{"compound": "SnGeTe2", "space_group": "R-3m", "method": "ML-r²SCAN+rVV10", "electron effective mass [m_e]": 0.145}
{"compound": "Ag3Cs2As3PO3F19", "space_group": "P2_1", "method": "ML-DFT (r2SCAN)", "electron effective mass [m_e]": 0.97}
{"compound": "CsRbCdH4", "space_group": "Cmcm", "method": "ML-DFT (r2SCAN)", "electron effective mass [m_e]": 0.58}
{"compound": "MnBaO2S", "space_group": "Cmcm", "method": "ML-DFT (r2SCAN)", "electron effective mass [m_e]": 2.47}
{"compound": "SnK2ClF5", "space_group": "P2_1/c", "method": "ML-DFT (r2SCAN)", "electron effective mass [m_e]": 0.72}
{"compound": "Li7BiTe2", "space_group": "I4/mmm", "method": "ML-r²SCAN+rVV10", "electron effective mass [m_e]": 0.35}
{"compound": "Cd2GeBr6", "space_group": "P-3m1", "method": "ML-r²SCAN+rVV10", "electron effective mass [m_e]": 0.44}
{"compound": "C6H18MnN4Se3Si", "space_group": "P-1", "method": "ML-r²SCAN+rVV10", "electron effective mass [m_e]": 5.1}
{"compound": "Ag2P8H5N9", "space_group": "Cc", "method": "ML-r²SCAN+rVV10", "electron effective mass [m_e]": 1.45}
{"compound": "V2CaLi2Se8", "space_group": "F-43m", "method": "ML-DFT (r2SCAN)", "electron effective mass [m_e]": 1.92}
{"compound": "NiFeGaF10", "space_group": "Immm", "method": "ML-r²SCAN+U", "electron effective mass [m_e]": 3.5}
{"compound": "AlNaC4O8", "space_group": "Pbcm", "method": "ML-DFT (r2SCAN)", "electron effective mass [m_e]": 4.7}
{"compound": "Cs2AgTaSe4", "space_group": "Fddd", "method": "ML-DFT (r2SCAN)", "electron effective mass [m_e]": 2.49}
{"compound": "ZnGeF6", "space_group": "Fm-3m", "method": "ML-HSE06 with spin-orbit coupling where it matters, over all directions", "electron effective mass [m_e]": 0.48}
{"compound": "Sn3Ga4Zn3Al2P12", "space_group": "P-1", "method": "ML-DFT (r2SCAN)", "electron effective mass [m_e]": 0.41}
{"compound": "PuScTlCl6", "space_group": "P-31c", "method": "ML-r²SCAN+rVV10", "electron effective mass [m_e]": 22.9}